Estimates, from a fitted model

# ML-estimated characteristic Debye temperature [K]; ML-estimated microhardness [GPa]; ML-estimated highest phonon frequency ω_max [cm^-1]; ML-estimated bulk modulus [GPa]
GeAgRu$_{2}$ | 320 5.2 258 200
Lu5In4Pt2 | 213 4.58 193 90
Lu$_{3}$Cu$_{3}$Sb$_{4}$ (I-43d, cubic) | 273 4.82 206 80
NdMn$_{5}$CoGe$_{6}$ | 431 7.5 333 130
BiP | 184 1.14 276 44
Ba$_{2}$CuS$_{0.12}$W$_{0.88}$O$_{6}$ | 336 7.2 896 120
PrNi$_{2}$SbGe | 301 4.27 248 110
ScCo$_{3}$ | 358 3.75 299 140
LuNi$_{0.68}$Si$_{3.08}$Ge$_{0.05}$ | 468 8.2 410 120
Gd$_{3.66}$CoMg$_{1.34}$ | 198 2.07 212 45
Sr$_{12}$Be$_{17}$O$_{29}$ | 544 7.6 985 110
GdGe3Ir (Cmmm, No. 65) | 282 4.19 280 120
Ti$_{1.056}$Fe$_{1.5632}$Ni$_{0.2758}$Mo$_{0.105}$ | 463 10.6 361 190
Ag$_{2}$ZnI$_{4}$ | 104 0.67 160 14
MgSb$_{3}$ | 196 1.69 216 37
LaSr$_{0.54}$Ba$_{0.46}$NiO$_{4}$ | 371 7.2 652 120
Mo4.74Re0.26Si3 | 539 11.7 487 250
Cl3N | 160 0.53 995 6.8
BaCoAsO | 303 4.73 476 76
Eu$_{3}$AsP$_{2}$ | 240 3.46 257 54
LaCu$_{0.16}$Ag$_{0.24}$Te$_{2}$ | 203 2.34 180 49
BaBi$_{13}$ | 112 0.56 107 36
TmTiSnIrAu$_{4}$ | 187 3.42 206 140
Tb$_{0.75}$Nd$_{0.25}$ | 161 0.58 126 38